Every entry in this file is a machine-learned estimate of what the listed functional would return, not a calculated or measured result. Some random noise has been added.

In the surrogate HSE06 description of a single Cu interstitial trapped by the vacancy-dopant cluster N4V in Ge, the capture energy (drop in energy on adding one neutral interstitial to the neutral cluster) is 1.4 eV.
Surrogate HSE06 defect-pair binding energy (all species neutral, positive for attraction) for a single Sc atom replacing Ti and the Ti vacancy in adjacent positions in the SrTiO3 (I4/mcm) lattice: -1.50 eV.
With surrogate r2SCAN, the relaxed separation work for Ga(010)/FeSi-type CoSi(001) with 5.2 atoms of C per square nanometre between film and substrate (remark: not checked against measurements) is about 1.5 J/m2.
Within surrogate r2SCAN, the dopant segregation energy (best interface site relative to the semiconductor interior, negative if the interface is preferred) for S on the Si sublattice at the buried interface of Ti3Sb (relaxed from COD 1531827)-covered SiGe(001) (remark: an idealized interface) comes to -3.49 eV.
With exchange and correlation described by surrogate HSE06, the incremental interstitial binding energy for an extra Cr atom between lattice sites added to a dopant-vacancy complex of composition MgV in silicon (remark: all defects neutral) is about 2.35 eV.
The interface segregation energy (referenced to the dopant inside the semiconductor, negative if the best interface site attracts it) that surrogate r2SCAN assigns to amorphous SiO2 on Si(001) with the Ga-on-Si substitution at the interface (remark: an idealized interface; a learned potential made the glass) is -0.17 eV.
The surrogate r2SCAN+rVV10 data give the relaxed work of separation (impurity left on the energetically preferred surface) for HfO2(101) (tetragonal zirconia structure) coated with Pt(001), with C impurities at 6.7e14 cm⁻² at the boundary (remark: this method failed a lab check: a work of adhesion's change between two substrates) as 1.7 J/m2.
The surrogate HSE06 value of the complex binding energy (sum of the two neutral formation energies minus that of the neutral pair) for a pair of adjacent defects in SiGe, ordered as zinc blende (the real alloy is random) comprising S occupying one Ge site and Ga substituting for Ge is 1.2 eV.
The table lists the surrogate HSE06 defect-defect binding energy for F at an interstitial site and the Be-on-Si substitution in adjacent positions in the silicon lattice (remark: all defects neutral) as about 2.1 eV.
Here the relaxed work of separation for Ga2O3(11-20) (corundum structure) covered first with H at 0.82 monolayer coverage and then with Rh(001) (remark: not checked against measurements) is given by surrogate r2SCAN as 0.72 J/m².
Surrogate r2SCAN | substitutional As located at the Si(001)/amorphous HfSiO4 boundary (remark: an idealized interface; a learned potential made the glass) | segregation energy (best interface site versus semiconductor bulk, negative values favour pile-up) | about -0.4 eV
The value we adopt for the surrogate r2SCAN segregation energy (negative when the best interface site is more stable than a site inside the semiconductor) of substitutional Se on the Si site at the boundary between Si(110) and a film of V3Ge (relaxed from COD 1538974) (remark: an idealized interface) is about -2.2 eV.
Our surrogate r2SCAN estimate of the segregation energy (minimum dopant energy over interface sites minus its energy within the semiconductor) for a single Na interstitial located at the Si(001)/HfIr3 boundary (remark: an idealized interface) is about -2.1 eV.
We consider an overlayer of Zn(0001) on β-gallia-type Ga2O3(100) with O at a dose of 1.2e15 cm^-2 at the buried interface (remark: this method failed a lab check: a work of adhesion's change between two substrates), for which the surrogate r2SCAN+rVV10 separation energy per unit area (after relaxation, impurity kept on the side that minimizes the energy) is 0.6 J/m².
